Properties predicted by machine learning for known or invented materials

R-3m Bi(0001) on Cmcm Ta3N5(001); ML-r²SCAN+rVV10 (remark: this method failed a lab check); work of separation: 0.61 J/m²
tetragonal FeSn₂(101)/cubic BN(100) interface; ML-r²SCAN+rVV10 (remark: this method failed a lab check); work of separation: 1.81 J/m²
P42/mnm GeO2(110) on Pm-3m TbHg(110); ML-r²SCAN+rVV10 (remark: this method failed a lab check); work of separation: 2.64 J/m²
tetragonal In(101)/cubic Ir₂P(110) interface; ML-r²SCAN+rVV10 (remark: this method failed a lab check); work of separation: 2.56 J/m²
orthorhombic ScAlN₂(110) [wurtzite (10-10)]/cubic Rh(100) interface, fit 3; ML-r²SCAN+rVV10 (remark: this method failed a lab check); work of separation: 3.00 J/m²
cubic Li(110)/cubic Ca(111) interface; ML-r²SCAN+rVV10 (remark: this method failed a lab check); work of separation: 0.97 J/m²
tetragonal HfH₂(101)/cubic GeTe(111) interface; ML-r²SCAN+rVV10 (remark: this method failed a lab check); work of separation: 1.20 J/m²
P3121 GeO2(01-11) on Im-3m V(110); ML-r²SCAN+rVV10 (remark: this method failed a lab check); work of separation: 3.72 J/m²
tetragonal CdZnTe₂(112) [zincblende (110)]/orthorhombic KNbO₃(010) interface; ML-r²SCAN+rVV10 (remark: this method failed a lab check); work of separation: 0.56 J/m²
Pm-3m Fe4N(110) on Fm-3m CaO(100); ML-r²SCAN+rVV10 (remark: this method failed a lab check); work of separation: 1.52 J/m²
cubic LaRu₂(100)/cubic Po(100) interface; ML-r²SCAN+rVV10 (remark: this method failed a lab check); work of separation: 2.51 J/m²
cubic CaO(100)/tetragonal SmSF(001) interface; ML-r²SCAN+rVV10 (remark: this method failed a lab check); work of separation: 0.41 J/m²
hexagonal WS₂(0001)/cubic La(110) interface; ML-r²SCAN+rVV10 (remark: this method failed a lab check); work of separation: 1.29 J/m²
orthorhombic LaInO₃(001)/tetragonal Sm₂O₂Te(101) interface, fit 2; ML-r²SCAN+rVV10 (remark: this method failed a lab check); work of separation: 1.21 J/m²
rhombohedral MgTiO₃(0001)/cubic NdPdBi(100) interface; ML-r²SCAN+rVV10 (remark: this method failed a lab check); work of separation: 1.15 J/m²
monoclinic TaTe₂(20-1)/hexagonal Zr₂N₂S(0001) interface; ML-r²SCAN+rVV10 (remark: this method failed a lab check); work of separation: 0.38 J/m²
orthorhombic BaSiN₂(010)/monoclinic CaAl₄O₇(11-1) interface; ML-r²SCAN+rVV10 (remark: this method failed a lab check); work of separation: 1.20 J/m²
P3121 BeF2(10-10) on Fddd Ag2SeO4(011); ML-r²SCAN+rVV10 (remark: this method failed a lab check); work of separation: 0.96 J/m²
cubic PdSb₂(111)/BiP(110) [F-43m] interface; ML-r²SCAN+rVV10 (remark: this method failed a lab check); work of separation: 1.31 J/m²
Fd-3m ZrW2(111) on Ia-3 Dy2O3(110); ML-r²SCAN+rVV10 (remark: this method failed a lab check); work of separation: 2.32 J/m²
hexagonal ZnO(10-10)/S₄O₉(0001) [R-3] interface; ML-r²SCAN+rVV10 (remark: this method failed a lab check); work of separation: 0.35 J/m²
orthorhombic Ni₂Si(100)/orthorhombic Bi₂TeO₆(010) interface; ML-r²SCAN+rVV10 (remark: this method failed a lab check); work of separation: 2.36 J/m²
Pnma LaAsTe(001) on C2/m Sb2AsS2(20-1); ML-r²SCAN+rVV10 (remark: this method failed a lab check); work of separation: 0.63 J/m²
tetragonal Pt₂Si(101)/rhombohedral Al₂O₃(01-12) interface, fit 2; ML-r²SCAN+rVV10 (remark: this method failed a lab check); work of separation: 0.98 J/m²